Estimates, from a fitted model

Columns: ML-estimated total thermal conductivity [W/(m K)]; ML-estimated formation enthalpy [eV atom⁻¹]; ML-estimated highest phonon frequency ω_max [wavenumbers]; ML-estimated melting point [kelvin]; ML-estimated Debye temperature [K]
Co4TaTi12 5.4, -0.20, 320, 1509, 350
CsO8W2Y 2.5, -2.71, 930, 1597, 300
Te3Cr0.04Sb1.96 1.2, -0.12, 170, 860, 160
MnNi0.05Cu0.95Sb (space group F-43m) 3.4, -0.13, 210, 1084, 260
CsAgS 0.61, -0.83, 270, 939, 130
CaCo1.67Fe0.33As2 (space group I4/mmm) 9, -0.61, 290, 1318, 270
FeSb2Te4 (space group Fd-3m) 1.0, -0.15, 190, 820, 160
Ag2InGaO4 5.1, -1.36, 660, 1619, 320
Ag3FeP7 1.9, -0.16, 480, 1144, 370
AgInSc4Te8 1.1, -1.08, 250, 1376, 180
Mg2Ge0.69Si0.31 3.9, -0.33, 280, 1350, 500
CdHo6Te2 5.1, -0.81, 160, 1781, 200
Cd3Pt4S6Se 2.6, -0.51, 350, 1308, 210
Cd0.79Zn0.21S 5.6, -0.82, 320, 1594, 230
Ti2Hg3Cl4O5 1.0, -1.70, 820, 883, 190
Nb3CrS5.98Se0.02 3.6, -1.25, 420, 1726, 420